A neutral Se vacancy in AlV4Se8 in R3m was studied in ML-r2SCAN, where its change of the net moment by a vacancy equals 1.736 μB. Within ML-r2SCAN, a neutral Li vacancy in Li4Ag11Al in I4/mmm is found to have a change of the net moment by a vacancy of 0.000 μB. A neutral Ag vacancy in AgBiSe in Pnma was studied in ML-r2SCAN, where its change of the net moment by a vacancy equals 0.001 μB. A neutral gallium monovacancy in V2Co3Ga2 in R-3m was studied in ML-r2SCAN, where its change of the net moment by a vacancy equals -0.134 μB. A neutral sulfur monovacancy in La2Pd2S5 in P42/m was studied in ML-r²SCAN+rVV10, where its change of the net moment by a vacancy equals -0.002 μB. A neutral iron monovacancy in SrIr4Fe8 in I4/mmm was studied in ML-r2SCAN, where its change of the net moment by a vacancy equals -2.031 μB. Within ML-r2SCAN, a neutral oxygen monovacancy in BaCu2O4 in C2/c is found to have a change of the net moment by a vacancy of 0.001 μB. Within ML-r2SCAN, a neutral erbium monovacancy in ErFe2Al in P63/mmc (remark: 4f moments left out) is found to have a change of the net moment by a vacancy of 0.569 μB.